At the ML-r²SCAN+rVV10 level, BL HfSeTe (remark: this method failed a lab check) shows a W_sep of 0.292 J m-2. According to ML-r²SCAN+rVV10, 1L HfSe2 in contact with TiSe2 has a work of adhesion W_adh for rigid separation of 0.25 J m-2. According to ML-DFT (r2SCAN), AlFe4Ti3 (space group P4/mmm) has an estimated E_g of 0.00 eV. At the ML-DFT (r2SCAN) level, an amorphous SiO2/HfO2 gate stack with 75% Ge–25% Se oxide dipole layer (remark: a learned potential made the glass; this method failed a lab check; the HfO2 is largely crystalline) shows a ΔV_th of -0.321 V. According to ML-DFT (PBEsol), a (10-10)-oriented Au2CaGa surface (space group P63/mmc) has a γ_surf of 0.99 J m-2. According to ML-hybrid DFT (HSE06), a (010)-oriented plutonium(IV) selenite surface (space group P21/c) (from the bulk band edges) has an ionization energy of 8.44 eV. At the ML-DFT (r2SCAN) level, amorphous Si75Mo25 oxynitride with 52% N (remark: a learned potential made the glass) shows an ε_s of 9.5. At the ML model of the study of adsorption in HSE06+D4 (starting from r²SCAN's structures) level, a (001)-oriented Ca7NiO8 surface (space group P4/mmm) shows an energy of adsorption of OH from the D4-corrected HSE06 hybrid functional of 1.44 eV. At the ML-DFT (r2SCAN) level, a neutral As vacancy in DyNi2As2 (space group I4/mmm) (As-rich) shows an E_f of 1.92 eV. At the ML-DFT (r2SCAN) level, a (411)-oriented tetragonal Ge3Nb5 surface shows a workfunction of 4.08 eV. At the ML-r²SCAN+rVV10 level, P6/mmm YbSi2(11-21)/F-43m GaN(110) (remark: this method failed a lab check) shows an ideal work of separation of 1.91 J m-2. According to ML-r²SCAN+U, BaCoO5Pa (space group C2/c) has a G of 34.0 GPa. According to ML-r²SCAN+rVV10, amorphous Ge28Sb21Se24Te27 (remark: a learned potential made the glass) has a density of 5.38 g cm⁻³. According to ML-RPBE, a (021)-oriented CrIn8V23 surface (space group Amm2) has a N adsorption energy (RPBE) of -2.35 eV. According to ML-r²SCAN+rVV10 with HSE06 band edges, a film of F-43m InP(110) on P63/mmc MoTe2(0001), lattice match 2 has a valence band offset E_v(InP) − E_v(MoTe2) of -0.29 eV. At the ML-r²SCAN+rVV10 level, Ag2Ga2SeTe3 (space group C2) shows an electron effective mass of 0.093 m_e. At the ML-DFT (r2SCAN) level, the SiO2/InTa interface (remark: a learned potential made the glass; this method failed a lab check) shows a metal gate effective work function of 4.16 eV. According to ML-DFT (r2SCAN), B4NiSm (space group I4/mmm) (remark: 4f levels left out) has an estimated E_g of 0.00 eV. According to ML-r²SCAN+rVV10, CuC2N3H2 (space group P1) has an electron effective mass of 1.38 m_e. At the ML-r²SCAN+rVV10 level, P4/mbm YB4(001) on Im-3m Nb(100) (remark: this method failed a lab check) shows an ideal work of separation of 5.30 J m-2. According to ML-r²SCAN+rVV10 with HSE06 band edges, Cd(0001) on NaCl(001) (rock salt structure) has a Schottky barrier to the conduction band of 2.77 eV. At the ML-hybrid DFT (HSE06) level, Ca2Ga2B2P4O16(OH)2·4H2O (space group P-1) shows an ε_∞ of 2.56. At the ML-DFT (r2SCAN) level, SrMg on amorphous HfSiO4 (remark: a learned potential made the glass) shows a work of adhesion W_ad for rigid separation of 2.31 J m-2. According to ML-DFT (r2SCAN), KAg2F3 (space group Pmmn) has an electron effective mass of 0.55 m_e.